A fitted model's guesses for materials that may not exist (not first-principles results).

Rh5PdZn6 [Cmmm] / ML-DFT (r2SCAN) / perceptual lightness L* 76.6
Bi$_{2}$Mg$_{2}$Pb$_{2}$Pt [I4/mcm] / ML-DFT (r2SCAN) / perceptual lightness L* 82.8
Ni$_{9}$Sb$_{2}$Zn [I4/mmm] / ML-DFT (r2SCAN) / perceptual lightness L* 83.5
LaMo$_{2}$Ni$_{2}$Sr [P$\bar{3}$m1] / ML-DFT (r2SCAN) / perceptual lightness L* 78.6
Co$_{6}$MgTaV$_{2}$Zn$_{8}$ [I4mm] / ML-DFT (r2SCAN) / perceptual lightness L* 80.6
In$_{2}$Nb$_{2}$Rh$_{3}$ [F$\bar{4}$3m] / ML-DFT (r2SCAN) / perceptual lightness L* 78.6
AgCa$_{2}$Ga$_{7}$ [P$\bar{4}$m2] / ML-DFT (r2SCAN) / perceptual lightness L* 81.6
Ni$_{5}$PdPt$_{6}$ [Cmmm] / ML-DFT (r2SCAN) / perceptual lightness L* 86.3